Machine-learning estimates, not calculations

[estimated r2SCAN+rVV10] Hf(10-10) (P63/mmc) on a TiSb2(110) (I4/mcm) substrate: work of separation = 3.14 J/m²
[estimated r2SCAN+rVV10] InNbO4(010) (P2/c) on a TaON(100) (P21/c) substrate: work of separation = 2.01 J/m²
[estimated r2SCAN+rVV10] Cmcm ZrSi(010) on I4/mmm HfH2(112): work of separation = 2.34 J/m²
[estimated r2SCAN+rVV10] TiB2(0001) (P6/mmm) on a NdHg(111) (Pm-3m) substrate: work of separation = 3.74 J/m²
[estimated r2SCAN+rVV10] SrAg5(10-10) (P6/mmm) on a CrN(100) (Fm-3m) substrate (remark: this method failed a lab check: work of separation): work of separation = 1.35 J/m²
[estimated r2SCAN+rVV10] LaB6(111) (Pm-3m) on a Na2Te(111) (Fm-3m) substrate (remark: this method failed a lab check: work of separation): work of separation = 0.46 J/m²
[estimated r2SCAN+rVV10] P6/mmm SrAg5(0001) on P63/mmc Nb2AlC(0001): work of separation = 3.11 J/m²
[estimated r2SCAN+rVV10] Al(001)/Sr-ended orthorhombic perovskite-structured SrHfO3(010) (remark: this method failed a lab check: a work of adhesion's change between two substrates): work of separation = 1.03 J/m²
[estimated r2SCAN+rVV10] Cr5B3(101) (I4/mcm) on a Sr2TiO4(001) (I4/mmm) substrate (remark: this method failed a lab check: work of separation): work of separation = 1.59 J/m²
[estimated r2SCAN+rVV10] In(001) (I4/mmm) on an Y2C3(100) (I-43d) substrate: work of separation = 1.64 J/m²
[estimated r2SCAN+rVV10] BaSnF6(11-20) (R-3) on a LaSeF(0001) (P63/mmc) substrate: work of separation = 0.77 J/m²
[estimated r2SCAN+rVV10] ZrB2(0001) (P6/mmm) on a ZrSi2(021) (Cmcm) substrate: work of separation = 3.92 J/m²
[estimated r2SCAN+rVV10] TbTe(100) (Fm-3m) on a Nb3Al2C(100) (P4132) substrate: work of separation = 1.71 J/m²
[estimated r2SCAN+rVV10] Pt(001) on Sn-ended Ti2SnC(0001) (211 MAX structure) (remark: this method has passed no lab check, and failed one on pairs that react): work of separation = 4.01 J/m²
[estimated r2SCAN+rVV10] Re(10-10) (P63/mmc) on a Hf5Si3(0001) (P63/mcm) substrate: work of separation = 4.27 J/m²
[estimated r2SCAN+rVV10] Ti3AlC(100) (Pm-3m) on a GeTe(100) (Fm-3m) substrate (remark: this method failed a lab check: work of separation): work of separation = 2.54 J/m²